Output of a DFT surrogate.

| Crystal | Symmetry | Case | Theory | Remark | Result |
|---|---|---|---|---|---|
| W2MoN5 | P3 | - | ML-DFT (r2SCAN) | - | shear modulus μ 181 GPa |
| Mg6TaTiSn8 | P-4 | - | ML-DFT (r2SCAN) | - | intraband plasma frequency 3.27 eV |
| BiInO3/PbTiO3 on La0.5Y0.5Al0.25Lu0.75O3(001) | - | - | an ML model of a dielectric-dependent hybrid + SOC | this method failed a lab check | barrier height for electrons going from BiInO3 to PbTiO3 -0.82 eV |
| Cs2MnO3 | Cmce | - | ML-r²SCAN+U | without LO-TO splitting | highest phonon wavenumber at q = 0 (without LO–TO splitting) 760 1/cm |
| Pd4Pt3Au2 | C2/m | - | ML-DFT (r2SCAN) | - | E_form -0.01 eV/atom |
| K3Pt4Cd4 | Pcca | - | ML-DFT (r2SCAN) | - | E_form -0.27 eV/atom |
| magnesium-germanium-selenium glass (26 at.% Mg, 19 at.% Ge and 55 at.% Se) | - | - | ML-hybrid DFT (HSE06) | a learned potential made the glass | estimated band gap excluding tail states 2.76 eV |
| I4/mcm Ta5Si3(101) on Fm-3m NaF(100) | - | - | ML-r²SCAN+rVV10 with HSE06 band edges | this method failed a lab check | barrier height ΦBn 1.92 eV |
| Sr2CaO3 | P-3m1 | F_O defect | ML-hybrid DFT (HSE06) | further charges may be stable | E(+1/0) - E_VBM 4.92 eV |
| fcc Sn | - | Ba at infinite dilution | ML-DFT (r2SCAN) | - | E_sol relative to the pure solute element -1.00 eV |
| aluminum-germanium-sulfur glass (10 at.% Al, 33 at.% Ge and 57 at.% S) | - | - | ML-r²SCAN with HSE06's shift | a learned potential made the glass; this method failed a lab check | estimated Tauc bandgap Eg 1.75 eV |
| CaHfAu4 | P4/mmm | - | ML-DFT (PBEsol) | - | ρ(300 K) 14.9 μΩ cm |